orthorhombic Sr3In2Ga9(010) (Pmmn) / ML-DFT-r2SCAN / surface energy σ 0.70 J m⁻²
I-43d Bi4Ge3O12 (110) covered by Im-3m Ta (110) / ML-r2SCAN+rVV10 with HSE06 band edges (remark: this method failed a lab check) / n-type SBH 1.64 eV
tetragonal DyCu4Al8(310) (I4/mmm) / ML-DFT-r2SCAN / surface energy σ 1.29 J m⁻²
orthorhombic CeY2Hg3O6 (Amm2) / ML-HSE06+D3 / predicted bandgap 0.03 eV
GaP1−xSbx (x = 0.625)–AlAs heterointerface on a (001) GaAs substrate / ML-HSE06 + spin-orbit coupling (remark: this method failed a lab check) / band offset CBM(AlAs) − CBM(GaP0.375Sb0.625) -0.22 eV
trigonal Ba3Ce6Pt (P3) / ML-DFT-r2SCAN / heat of formation -0.15 eV/atom
Pm-3m NiAl(110) on I4/mmm SnF4(001) / ML-r2SCAN+rVV10 with HSE06 band edges (remark: this method failed a lab check) / n-type SBH 0.00 eV
orthorhombic ordered Ba0.25Sr0.75O (Cmmm), terbium at the strontium position / ML-DFT-HSE06 (remark: further charges may be stable; 4f levels left out) / trap level Et − Ev (+1/0) 4.20 eV
tetragonal Sr8O7(O2) (P4/mmm) / ML-DFT-HSE06 / predicted bandgap 4.30 eV
amorphous Ga-Si-Al-O (cation ratio Ga:Si:Al = 82:13:5) / ML-DFT-r2SCAN (remark: a learned potential made the glass) / zero-frequency dielectric constant 9.9
trigonal SrHgNpBr6 (P312) / ML-r2SCAN+rVV10 / effective mass of a hole (m*h) 2.19 mₑ
amorphous Ti-Zr (27 at.% Zr, balance Ti) / ML-DFT-r2SCAN (remark: a learned potential made the glass; the modulus is about 15% above a fully relaxed glass's) / Young's modulus 77 GPa
tetragonal SrTiAl6(102) (P4/mmm) / ML-DFT-r2SCAN / surface energy σ 1.10 J m⁻²
amorphous YTiON (40.5 at.% Y, 4 at.% Ti, 28.8 at.% O and 26.6 at.% N) / ML-r2SCAN+rVV10 (remark: a learned potential made the glass) / formation energy relative to the pure elements -2.70 eV/atom
tetragonal YBe4Al8 (I4/mmm) / ML-r2SCAN, quasi-harmonic to first order / direction-averaged linear expansion coefficient αL(300 K) computed with the r2SCAN functional 14.5 ppm/°C
cubic LaY3Ga2 (F-43m) / ML-DFT-r2SCAN / bare plasma frequency ωpl 1.91 eV
Lu2Ta3N4 (I4/mmm), (101) surface / ML-DFT-r2SCAN / surface energy σ 2.21 J m⁻²
amorphous hafnium silicon scandium niobium oxide (Hf0.48Si0.28Sc0.17Nb0.07O1.95) / ML-r2SCAN with HSE06's shift (remark: a learned potential made the glass; this method failed a lab check) / predicted optical band gap (Tauc) 4.80 eV
rhombohedral InSbS3 (R-3m), fluorine at the sulfur position, growth conditions most conducive to defect formation / ML-r2SCAN+rVV10 with HSE06 band edges (remark: further charges may be stable) / ΔHf (EF = E_VBM + Eg/2) 0.13 eV
LuVNi2Sb2 (I-42d), temperature: 300 / ML-DFT-r2SCAN / isotope-pure κph at room temperature, averaged over directions (BTE, r2SCAN) 6.5 W m-1 K-1
ML Bi2Te3/RuO2 (110) interface / ML-r2SCAN+rVV10 / unrelaxed work of adhesion 0.57 J m⁻²
orthorhombic Mo2O3(PO4)2(101) (Pnma) / ML-DFT-r2SCAN / surface energy σ 0.42 J m⁻²
P-3m1 SrMg2As2 (0001)/R-3m MgAl2Se4 (0001) interface / ML-r2SCAN+rVV10 with HSE06 band edges / band offset VBM(SrMg2As2) − VBM(MgAl2Se4) 1.52 eV
orthorhombic BPS4 (boron thiophosphate) (I222), fluorine at the sulfur position / ML-DFT-HSE06 (remark: further charges may be stable) / acceptor ionization energy (0/-1) 1.61 eV